Machine-learning estimates for real and hypothetical materials.

GaGeO$_3$ [P$\bar{3}$1m] by ML-DFT-r2SCAN => birefringence 0.077
CaNiO$_8$Se$_2$ [R$\bar{3}$] by ML-r²SCAN+U and HSE06 => birefringence 0.051
GeO$_{11}$Sc$_2$Sr$_4$Ti [P$\bar{6}$2m] by ML-DFT-r2SCAN => birefringence 0.047
Cu$_3$Nb$_2$S$_8$ [P$\bar{1}$] by ML-DFT-HSE06 => birefringence 0.989